Compound  Symmetry  Method  Static dielectric constant
Na3Cd5SnGeAs7  P-1, #2  ML-r2SCANh  21.8